Formula & Method & Remark & E$_{c}$(second layer) - E$_{c}$(first layer) [eV] \\
\hline
Ba$_{0.5}$Sr$_{0.5}$HfO$_{3}$/La$_{0.5}$Y$_{0.5}$LuO$_{3}$ heterojunction grown on SrZrO$_{3}$(001) & an ML model of a dielectric-dependent hybrid with spin–orbit coupling & this method failed a lab check & 1.35 \\
LaAl$_{0.75}$Sc$_{0.25}$O$_{3}$/LaScO$_{3}$ heterojunction grown on LaAl$_{0.5}$Ga$_{0.5}$O$_{3}$(001) & an ML model of a dielectric-dependent hybrid with spin–orbit coupling & this method failed a lab check & 0.29 \\
PbSn0.75Ti0.25O3/LaYO3 on SrSnO3(001) & an ML model of a dielectric-dependent hybrid with spin–orbit coupling & this method failed a lab check & 2.93 \\
LaScO3/Y0.5Bi0.5Sc0.25Lu0.75O3 on Ba0.5Sr0.5HfO3(001) & an ML model of a dielectric-dependent hybrid with spin–orbit coupling & this method failed a lab check & -0.97 \\
β-Al$_{1.25}$In$_{0.25}$Ga$_{0.5}$O$_{3}$/β-Al$_{1.5}$In$_{0.25}$Ga$_{0.25}$O$_{3}$ heterojunction grown on β-Al$_{0.25}$In$_{0.25}$Ga$_{1.5}$O$_{3}$(001) & an ML model of a dielectric-dependent hybrid with spin–orbit coupling & this method failed a lab check & 0.20 \\
PbTiO$_{3}$/LaGa$_{0.25}$Sc$_{0.75}$O$_{3}$ heterojunction grown on LaScO$_{3}$(001) & an ML model of a dielectric-dependent hybrid with spin–orbit coupling & this method failed a lab check & 2.95 \\
Ba$_{0.5}$Ca$_{0.5}$SnO$_{3}$/LaScO$_{3}$ heterojunction grown on SrTiO$_{3}$(001) & an ML model of a dielectric-dependent hybrid with spin–orbit coupling & this method failed a lab check & 2.69 \\
β-Al0.5Ga1.5O3/β-Al0.5In0.25Ga1.25O3 on β-Ga2O3(−201) & an ML model of a dielectric-dependent hybrid with spin–orbit coupling & this method failed a lab check & -0.06 \\
β-AlGaO$_{3}$/β-Al$_{0.5}$In$_{0.5}$GaO$_{3}$ heterojunction grown on β-In$_{0.25}$Ga$_{1.75}$O$_{3}$(010) & an ML model of a dielectric-dependent hybrid with spin–orbit coupling & this method failed a lab check & -1.06 \\
KNb$_{0.25}$Sb$_{0.75}$O$_{3}$/SrZr$_{0.75}$Ge$_{0.25}$O$_{3}$ heterojunction grown on YInO$_{3}$(001) & an ML model of a dielectric-dependent hybrid with spin–orbit coupling & this method failed a lab check & 3.34 \\
PbGeO$_{3}$/AgTaO$_{3}$ heterojunction grown on LSAT(001) & an ML model of a dielectric-dependent hybrid with spin–orbit coupling & this method failed a lab check & 2.04 \\
β-Al$_{0.75}$In$_{0.25}$GaO$_{3}$/β-Al$_{1.25}$In$_{0.5}$Ga$_{0.25}$O$_{3}$ heterojunction grown on β-Ga$_{2}$O$_{3}$(010) & an ML model of a dielectric-dependent hybrid with spin–orbit coupling & this method failed a lab check & -0.12 \\
LaGaO$_{3}$/LaScO$_{3}$ heterojunction grown on SrTiO$_{3}$(001) & an ML model of a dielectric-dependent hybrid with spin–orbit coupling & this method failed a lab check & 0.59 \\
LaGa$_{0.5}$Lu$_{0.5}$O$_{3}$/Ba$_{0.5}$Sr$_{0.5}$HfO$_{3}$ heterojunction grown on SrHf$_{0.75}$Ti$_{0.25}$O$_{3}$(001) & an ML model of a dielectric-dependent hybrid with spin–orbit coupling & this method failed a lab check & -1.21 \\
Ca0.5Pb0.5GeO3/PbSnO3 on PrScO3(001) & an ML model of a dielectric-dependent hybrid with spin–orbit coupling & this method failed a lab check & 1.19 \\
KTaO3/YLuO3 on Ba0.5Sr0.5TiO3(001) & an ML model of a dielectric-dependent hybrid with spin–orbit coupling & this method failed a lab check & 3.14 \\
BaTiO$_{3}$/LaGaO$_{3}$ heterojunction grown on Sr$_{0.5}$Pb$_{0.5}$Sn$_{0.25}$Ti$_{0.75}$O$_{3}$(001) & an ML model of a dielectric-dependent hybrid with spin–orbit coupling & this method failed a lab check & 2.12 \\
BaSn0.25Ti0.75O3/SrZr0.5Sn0.5O3 on Ba0.5Pb0.5TiO3(001) & an ML model of a dielectric-dependent hybrid with spin–orbit coupling & this method failed a lab check & 2.74 \\
LaAlO$_{3}$/La$_{0.5}$Bi$_{0.5}$ScO$_{3}$ heterojunction grown on SrTiO$_{3}$(001) & an ML model of a dielectric-dependent hybrid with spin–orbit coupling & this method failed a lab check & -0.81 \\
β-AlIn$_{0.25}$Ga$_{0.75}$O$_{3}$/β-Ga$_{2}$O$_{3}$ heterojunction grown on β-Al$_{0.5}$Ga$_{1.5}$O$_{3}$($\bar{2}$01) & an ML model of a dielectric-dependent hybrid with spin–orbit coupling & this method failed a lab check & -0.62 \\
KTa$_{0.5}$Sb$_{0.5}$O$_{3}$/Y$_{0.5}$Bi$_{0.5}$ScO$_{3}$ heterojunction grown on AgTaO$_{3}$(001) & an ML model of a dielectric-dependent hybrid with spin–orbit coupling & this method failed a lab check & 0.32 \\
LaLu0.75Y0.25O3/NaSbO3 on SrTiO3(001) & an ML model of a dielectric-dependent hybrid with spin–orbit coupling & this method failed a lab check & -4.04 \\
La0.5Y0.5Al0.5Sc0.5O3/CaHfO3 on LaAl0.5Ga0.5O3(001) & an ML model of a dielectric-dependent hybrid with spin–orbit coupling & this method failed a lab check & -0.31 \\
β-AlIn0.25Ga0.75O3/β-Al1.5In0.5O3 on β-Ga2O3(−201) & an ML model of a dielectric-dependent hybrid with spin–orbit coupling & this method failed a lab check & 0.38 \\
NaTaO$_{3}$/NaSbO$_{3}$ heterojunction grown on La$_{0.5}$Y$_{0.5}$Ga$_{0.25}$Sc$_{0.75}$O$_{3}$(001) & an ML model of a dielectric-dependent hybrid with spin–orbit coupling & this method failed a lab check & -1.56 \\
NaNbO$_{3}$/Ba$_{0.5}$Pb$_{0.5}$Sn$_{0.25}$Ti$_{0.75}$O$_{3}$ heterojunction grown on LaAl$_{0.75}$Ga$_{0.25}$O$_{3}$(001) & an ML model of a dielectric-dependent hybrid with spin–orbit coupling & this method failed a lab check & 0.18 \\
Ba$_{0.5}$Ca$_{0.5}$Hf$_{0.25}$Sn$_{0.75}$O$_{3}$/KNbO$_{3}$ heterojunction grown on PbZrO$_{3}$(001) & an ML model of a dielectric-dependent hybrid with spin–orbit coupling & this method failed a lab check & -1.37 \\
SrSnO3/NaSbO3 on LaAlO3(001) & an ML model of a dielectric-dependent hybrid with spin–orbit coupling & this method failed a lab check & -1.33 \\
KTaO$_{3}$/CaSn$_{0.25}$Ti$_{0.75}$O$_{3}$ heterojunction grown on KTaO$_{3}$(001) & an ML model of a dielectric-dependent hybrid with spin–orbit coupling & this method failed a lab check & 0.27 \\
β-Ga$_{2}$O$_{3}$/β-Al$_{1.25}$In$_{0.5}$Ga$_{0.25}$O$_{3}$ heterojunction grown on β-Al$_{1.25}$In$_{0.25}$Ga$_{0.5}$O$_{3}$($\bar{2}$01) & an ML model of a dielectric-dependent hybrid with spin–orbit coupling & this method failed a lab check & 0.60 \\
AgNbO$_{3}$/LaGa$_{0.5}$Sc$_{0.5}$O$_{3}$ heterojunction grown on PbHfO$_{3}$(001) & an ML model of a dielectric-dependent hybrid with spin–orbit coupling & this method failed a lab check & 3.20 \\
NaTaO$_{3}$/Ba$_{0.5}$Ca$_{0.5}$Zr$_{0.25}$Hf$_{0.75}$O$_{3}$ heterojunction grown on BiScO$_{3}$(001) & an ML model of a dielectric-dependent hybrid with spin–orbit coupling & this method failed a lab check & 1.47 \\